Estimates, from a fitted model

In YP0.7As0.3O4, ML-estimated fundamental band gap is 6.63 eV.
Datasheet — CuAsS3
ML-estimated band gap ........ 1.66 electron volts
The ML-estimated energy gap exhibited by B2Se3 is 2.3 eV.
As for BrNO, its ML-estimated band-gap energy is 3.2 eV.